formula	symmetry	case	method	result
Bi<sub>2</sub>Mg<sub>2</sub>Te<sub>5</sub> (bismuth magnesium telluride)	R3m, #160	Bi_Mg–Mg_Bi double antisite, charge: 0	ML-r2SCAN+rVV10	energy to exchange two nearby atoms 0.17 eV
Ti<sub>5</sub>H<sub>4</sub>S<sub>2</sub>(001) surface	I4/mmm, #139	-	ML-DFT (r2SCAN)	work function 3.99 eV